Provenance: each value below was estimated by a machine-learned model emulating the named method, and none was calculated or measured. Some random noise has been added.

With ML-predicted r²SCAN, the impurity-modified work of separation for the Cr(110)/Pb-terminated tetragonal perovskite-type PbTiO₃(100) interface with Mg at 9.2 atoms per nm² (remark: not checked against measurements) is 1.21 J/m2.
For a system consisting of a dopant-vacancy complex of composition Bi4V in Si with an interstitial Ti atom attached, the ML-predicted HSE06 neutral-interstitial binding energy is 0.8 eV.
Estimated energy of segregation (dopant at the optimal interface site minus dopant in the semiconductor) for the a-Ta₀.₆Si₀.₄O₂.₃/Si(001) heterointerface hosting the Zr_i defect (remark: an idealized interface; a learned potential made the glass) (ML-predicted r²SCAN): -2.09 eV.
The ML-predicted r²SCAN functional places the segregation energy (negative when the best interface site is more stable than a site inside the semiconductor) for a single Te atom replacing Si placed at the AuGa₂-on-SiGe(001) interface (remark: an idealized interface) at -2.2 eV.
If ML-predicted r2SCAN+rVV10 is used for the Re(0001)-on-monoclinic tungsten trioxide-type WO₃(010) interface carrying 4.5 O atoms per square nanometre (remark: this method failed a lab check: a work of adhesion's change between two substrates), the resulting relaxed work of adhesion is 1.1 J/m2.
Method: ML-predicted HSE06; property: binding energy of the complex for neutral pair from neutral constituents (energy released on pairing); structure: P on Cu's site next to P on O's site in Cu2O (Pn-3m); value: 1.6 eV.
Question: For the Mo(110)-on-B-terminated aluminium diboride-type TiB₂(0001) interface carrying 13.4 atoms of N per square nanometre (remark: not checked against measurements), what is the relaxed separation work in ML-predicted r²SCAN? Answer: about 2.2 J/m2.
The binding energy Eb (neutral pair from neutral constituents, positive means attraction) obtained with ML-predicted HSE06 for a magnesium–scandium defect pair (Mg_Ga–Sc_i) in 3C-gallium phosphide is about 2.94 eV.
